Estimated by a model fitted to DFT

With estimated HSE, we obtain for the S-N pair (S_O–Nᵢ) in monoclinic ZrO₂ a complex binding energy for neutral defects (energy cost of separating the pair) of 0.51 eV.
With estimated HSE, we obtain for the Cu-Cu pair (Cuᵢ–Cuᵢ) in baddeleyite-type HfO₂ a complex binding energy for Cuᵢ⁻ + Cuᵢ⁻ -> (Cuᵢ–Cuᵢ)²⁻ (energy cost of separating the pair) of 0.46 eV.
With ML-estimated HSE, we obtain for a complex of Mg on the Si site and vanadium in an interstitial position in quartz (SiO₂) (P3₂21) a complex binding energy for Mg_Si²⁻ + vanadiumᵢ²⁺ -> (Mg_Si–vanadiumᵢ)⁰ (energy cost of separating the pair) of 3.85 eV.
With ML-estimated HSE, we obtain for the Ga-Li pair (Gaᵢ–Liᵢ) in GaN a complex binding energy for EF at the CBM (energy cost of separating the pair) of 0.39 eV.
Calculations on the Zr-O pair (Zr_Al–Oᵢ) in AlN with surrogate HSE yield a complex binding energy for Zr_Al⁺ + Oᵢ²⁻ -> (Zr_Al–Oᵢ)⁻ (energy cost of separating the pair) of 2.06 eV.
Calculations on the Fe-Ni pair (Feᵢ–Niᵢ) in Si with ML-estimated HSE yield a complex binding energy for EF at the VBM (energy cost of separating the pair) of 0.18 eV.
Calculations on Cl on O's site next to La on Ga's site in β-Ga2O3 (C2/m) with ML-predicted HSE yield a complex binding energy for Cl_O⁺ + La_Ga⁰ -> (Cl_O–La_Ga)⁺ (energy cost of separating the pair) of 0 eV.
With ML-estimated HSE, we obtain for the F-Ga pair (F_Si–Ga_Si) in 4H-SiC a complex binding energy for F_Si⁻ + Ga_Si⁻ -> (F_Si–Ga_Si)²⁻ (energy cost of separating the pair) of 0.04 eV.